Compound & Symmetry & Method & ω$_p$,min [eV] \\
\hline
RaRhIrO6 & P312 & ML-r2SCAN & 0.3 \\
BaAg6P4 & P-6m2 & ML-r2SCAN & 2.5 \\
ScNbAl & I4mm & ML-r2SCAN & 2.3 \\
CuDyY & Pnma, #62 & ML-r2SCAN & 1.9 \\
Au$_2$Ca$_2$Ga$_2$Ge$_4$La$_2$Y$_3$ & P3m1, #156 & ML-r2SCAN & 1.3 \\
Al$_5$WZr & P4/mmm, #123 & ML-r2SCAN & 4.7 \\
Ag$_2$InSe$_4$Sr & I$\bar{4}$2m, #121 & ML-r²SCAN+rVV10 & 1.1 \\
CNi$_2$Sm$_6$ & C2/m, #12 & ML-r²SCAN+rVV10 & 1.8 \\
Hg$_3$Pd$_4$Pt$_2$ & P4/mmm, #123 & ML-r2SCAN & 4.3 \\
Te$_2$Y$_5$ & C2/c, #15 & ML-r²SCAN+rVV10 & 1.3 \\
GeNb$_3$Ti$_2$ & P$\bar{1}$, #2 & ML-r2SCAN & 2.2 \\
Au$_{12}$CuPd$_3$ & P4/mmm, #123 & ML-r2SCAN & 6.9 \\
Al$_7$GeIr$_{24}$La$_{48}$ & P312, #149 & ML-r2SCAN & 1.3 \\
As$_3$Ba$_2$Rh$_4$Ti & P$\bar{4}$m2, #115 & ML-r2SCAN & 1.5 \\
MoNbPdTi & P4mm, #99 & ML-r2SCAN & 4.2 \\
Dy$_3$Ga$_2$Rh$_9$Zn$_4$ & P6/mmm, #191 & ML-r2SCAN & 3.0 \\
Au$_2$Ca$_2$LaY & P3, #143 & ML-r2SCAN & 1.8 \\
Cu$_3$Sc$_2$Sn$_3$ & C2/m, #12 & ML-r2SCAN & 3.0 \\
Hf$_6$InS$_9$ & P$\bar{3}$, #147 & ML-r2SCAN & 0.8 \\
AgAs$_4$La$_8$Ni$_3$Sb$_5$ & I4/m, #87 & ML-r²SCAN+rVV10 & 1.0 \\
Ge$_5$Si$_2$ThY$_2$ & P2$_1$/m, #11 & ML-r2SCAN & 1.7 \\
Al$_2$PPd$_6$ & P$\bar{6}$2m, #189 & ML-r2SCAN & 4.4 \\
Mn2Cu4As3 & P4/nmm & ML-r2SCAN & 2.0 \\
Y6IrSi2 & P-62m & ML-r2SCAN & 1.5 \\